Surrogate-model predictions

{"compound": "h-BN", "system": "Al-for-B substitution complexed with a Nb-for-B substitution", "method": "estimated hybrid DFT (HSE06)", "pairing energy for (Al_B–Nb_B)^{-1} from Al_B^{0} + Nb_B^{-1} (> 0 is attractive) [eV]": 1.03}
{"compound": "4H-SiC", "space_group": "P63mc", "system": "I on Si's site next to S on C's site", "method": "ML-predicted hybrid DFT (HSE06)", "pairing energy for (I_Si–S_C)^{+5} from I_Si^{+3} + S_C^{+2} (> 0 is attractive) [eV]": -2.94}
{"compound": "quartz (O2Si)", "space_group": "P3221, trigonal", "system": "Nb-for-Si substitution complexed with a S-for-O substitution", "method": "ML-predicted hybrid DFT (HSE06)", "pairing energy for neutral pair from neutral constituents (> 0 is attractive) [eV]": 0.65}
{"compound": "2H-AlN", "system": "Re-for-Al substitution complexed with an Al-site vacancy", "method": "ML-hybrid DFT (HSE06)", "pairing energy for (Re_Al–V_Al)^{+1} from Re_Al^{+2} + V_Al^{-1} (> 0 is attractive) [eV]": 2.12}
{"compound": "α-Al2O3", "space_group": "R-3c", "system": "Na on Al's site next to interstitial O", "method": "ML-predicted hybrid DFT (HSE06)", "pairing energy for Fermi level in the middle of the gap (> 0 is attractive) [eV]": 0.7}
{"compound": "monoclinic O2Zr", "space_group": "P21/c, monoclinic", "system": "Ga-for-Zr substitution complexed with an I-for-O substitution", "method": "ML-hybrid DFT (HSE06)", "pairing energy for (Ga_Zr–I_O)^{0} from Ga_Zr^{-1} + I_O^{+1} (> 0 is attractive) [eV]": 1.63}
{"compound": "diamond cubic Si", "system": "substitutional Ag complexed with substitutional Ag", "method": "ML-hybrid DFT (HSE06)", "pairing energy for (Ag_Si–Ag_Si)^{0} from Ag_Si^{0} + Ag_Si^{0} (> 0 is attractive) [eV]": 1.71}
{"compound": "baddeleyite-type HfO2", "system": "Mo-for-Hf substitution complexed with K at an interstitial site", "method": "ML-hybrid DFT (HSE06)", "pairing energy for (Mo_Hf–K_i)^{0} from Mo_Hf^{-1} + K_i^{+1} (> 0 is attractive) [eV]": 0.54}
{"compound": "zinc-blende InP", "space_group": "F-43m", "system": "K on In's site next to Y on In's site", "method": "ML-hybrid DFT (HSE06)", "pairing energy for Fermi level in the middle of the gap (> 0 is attractive) [eV]": -0.05}
{"compound": "tungstenite (S2W)", "space_group": "P63/mmc, hexagonal", "system": "Be at an interstitial site complexed with Cr at an interstitial site", "method": "surrogate hybrid DFT (HSE06)", "pairing energy for (Be_i–Cr_i)^{0} from Be_i^{0} + Cr_i^{0} (> 0 is attractive) [eV]": 0.74}
{"compound": "zinc-blende AsGa", "system": "Mg-for-Ga substitution complexed with Mn at an interstitial site", "method": "ML-hybrid DFT (HSE06)", "pairing energy for (Mg_Ga–Mn_i)^{0} from Mg_Ga^{-1} + Mn_i^{+1} (> 0 is attractive) [eV]": 0.57}
{"compound": "β-Ga2O3", "space_group": "C2/m", "system": "Be on Ga's site next to interstitial Fe", "method": "estimated hybrid DFT (HSE06)", "pairing energy for (Be_Ga–Fe_i)^{+2} from Be_Ga^{0} + Fe_i^{+2} (> 0 is attractive) [eV]": 0.94}